Estimated by a model fitted to DFT

fluorite calcium fluoride, F monovacancy adjacent to C incorporated on the F sublattice | ML-predicted DFT-HSE06 (remark: shallow levels aren't counted) | (4+/6+) thermodynamic transition level above the valence band edge 2.85 eV
beta-gallium(III) oxide, C interstitial adjacent to N incorporated on the O sublattice | estimated DFT-HSE06 (remark: shallow levels aren't counted) | (0/+) thermodynamic transition level above the valence band edge 3.46 eV
monoclinic hafnia (space group #14), Y incorporated on the Hf sublattice adjacent to As incorporated on the O sublattice | ML-DFT-HSE06 (remark: shallow levels aren't counted) | (4+/6+) thermodynamic transition level above the valence band edge 1.09 eV
2H-molybdenum disulphide (space group #194), Li interstitial adjacent to F incorporated on the S sublattice | ML-DFT-HSE06 (remark: shallow levels aren't counted) | (+/2+) thermodynamic transition level above the valence band edge 0.15 eV
cubic gallium(III) arsenide, N interstitial adjacent to Al incorporated on the Ga sublattice | surrogate DFT-HSE06 (remark: shallow levels aren't counted) | (0/+) thermodynamic transition level above the valence band edge 0.28 eV
wurtzite aluminum nitride (space group #186), Zr incorporated on the Al sublattice adjacent to Si incorporated on the N sublattice | ML-estimated DFT-HSE06 (remark: shallow levels aren't counted) | (3+/4+) thermodynamic transition level above the valence band edge 0.65 eV
HfZrO4 (space group Pc), Zn on Zr's site next to interstitial O, an ordered alloy | ML-predicted DFT-HSE06 (remark: shallow levels aren't counted) | (6-/4-) thermodynamic transition level above the valence band edge 5.57 eV
rutile SnO2 (space group P42/mnm), interstitial C next to interstitial N | estimated DFT-HSE06 (remark: shallow levels aren't counted) | (+/3+) thermodynamic transition level above the valence band edge 1.82 eV
cubic scandia (space group #206), interstitial O adjacent to a Sc monovacancy | ML-estimated DFT-HSE06 (remark: shallow levels aren't counted) | (0/+) thermodynamic transition level above the valence band edge 1.45 eV
α-aluminum oxide, P incorporated on the O sublattice adjacent to Mg incorporated on the Al sublattice | estimated DFT-HSE06 (remark: shallow levels aren't counted) | acceptor ionization energy (-/0) 3.35 eV
monoclinic ZrO2 (space group P21/c), In on Zr's site next to Ta on Zr's site | estimated DFT-HSE06 (remark: shallow levels aren't counted) | (0/+) thermodynamic transition level above the valence band edge 0.4 eV
rhombohedral LaAlO3 (space group R-3c), Nb on Al's site next to a vacancy of Al | surrogate DFT-HSE06 (remark: shallow levels aren't counted) | (-/2+) thermodynamic transition level above the valence band edge 0.83 eV
hexagonal lanthana (space group #164), O monovacancy adjacent to Zn incorporated on the La sublattice | ML-estimated DFT-HSE06 (remark: shallow levels aren't counted) | (3-/2-) thermodynamic transition level above the valence band edge 4.82 eV
anatase (titania), Li incorporated on the Ti sublattice adjacent to C incorporated on the Ti sublattice | ML-predicted DFT-HSE06 (remark: shallow levels aren't counted) | acceptor ionization energy (-/0) 1.3 eV
zinc-blende aluminum arsenide, Cu interstitial adjacent to C incorporated on the Al sublattice | ML-estimated DFT-HSE06 (remark: shallow levels aren't counted) | acceptor ionization energy (-/0) 1.98 eV
c-boron arsenide, W incorporated on the B sublattice adjacent to Li incorporated on the B sublattice | estimated DFT-HSE06 (remark: shallow levels aren't counted) | acceptor ionization energy (-/0) 1.32 eV
InGaZnO4 (IGZO) (space group #10), Sc incorporated on the Ga sublattice adjacent to Fe incorporated on the Ga sublattice, an ordered alloy | surrogate DFT-HSE06 (remark: shallow levels aren't counted) | acceptor ionization energy (-/0) 2.74 eV
diamond cubic silicon (space group #227), Pd at a substitutional site adjacent to As at a substitutional site | estimated DFT-HSE06 (remark: shallow levels aren't counted) | acceptor ionization energy (-/0) 1.02 eV
4H-SiC (space group P63mc), As on C's site next to a vacancy of C | surrogate DFT-HSE06 (remark: shallow levels aren't counted) | (+/2+) thermodynamic transition level above the valence band edge 1.09 eV
low quartz (silicon dioxide), Nb incorporated on the Si sublattice adjacent to Ca incorporated on the Si sublattice | surrogate DFT-HSE06 (remark: shallow levels aren't counted) | (0/+) thermodynamic transition level above the valence band edge 1.91 eV
bixbyite indium(III) oxide (space group #206), N interstitial adjacent to Mo incorporated on the In sublattice | ML-estimated DFT-HSE06 (remark: shallow levels aren't counted) | (2+/4+) thermodynamic transition level above the valence band edge 0.53 eV
sphalerite-type cadmium telluride, Zr incorporated on the Cd sublattice adjacent to Si incorporated on the Cd sublattice | estimated DFT-HSE06 (remark: shallow levels aren't counted) | (2+/4+) thermodynamic transition level above the valence band edge 0.7 eV
2H-tungsten diselenide, Li incorporated on the W sublattice adjacent to Ca incorporated on the W sublattice | estimated DFT-HSE06 (remark: shallow levels aren't counted) | acceptor ionization energy (-/0) 0.41 eV
β-silicon nitride, Li interstitial adjacent to Te incorporated on the N sublattice | ML-DFT-HSE06 (remark: shallow levels aren't counted) | (2-/0) thermodynamic transition level above the valence band edge 5.4 eV